Estimates from a network trained on simulations for possibly hypothetical materials (not calculations):

crystal  theory  remark  work of separation [J/m²]
CdF$_{2}$(111) [Fm$\bar{3}$m] on an Ag$_{2}$SO$_{4}$(111) [Fddd] substrate, fit 2  ML-r2SCAN+rVV10  this method failed a lab check  0.66
BaTiO$_{3}$(110) [P4mm] on a Bi$_{2}$Sn$_{2}$O$_{7}$(110) [Fd$\bar{3}$m] substrate  ML-r2SCAN+rVV10  this method failed a lab check  1.10